Estimates, from a fitted model

Each compound, then its ML-estimated characteristic Debye temperature [K]
BaSiP$_{2}$ (I$\bar{4}$2d, #122), 299
CeCuAl$_{1.5}$Ga$_{1.5}$, 341
FeCu3HgSe5, 202
Mg2.99Y0.01Sb1.89Bi0.11, 219
SrInPt (Pnma, #62), 200
La$_{0.743}$Fe$_{3.3}$Co$_{0.7}$Sb$_{12}$, 300
Ce$_{2}$Ge$_{3}$Si$_{5}$, 345
TmGeRh$_{4}$, 317
CsYbICl3, 136
Ce$_{2}$B$_{3}$, 427
Pb$_{2}$Cu$_{2}$Ni(SeS)$_{2}$, 190
LaPbMgO$_{4}$, 386
CrGeS$_{3}$, 293
Ba2Cu2Ni(BiO)2, 197
Al$_{2}$Zn$_{3}$, 367
Tl0.3705Cu1.5795Zn1.1Sn0.96Se4, 226
Sm2AlCoO6, 529
HfCu$_{4}$As$_{2}$, 276
LaCu$_{0.873}$Ni$_{0.097}$Sb$_{2}$, 235
MgNbBi, 205
ErMn$_{3}$CrGeB$_{4}$, 563
BeCo$_{1.2834}$Mn$_{0.5766}$As$_{2}$, 357
Mg$_{1.96}$Sn$_{0.04}$Ge, 471
Er$_{2}$Si$_{4}$Rh$_{5}$ (Fmmm, #69), 393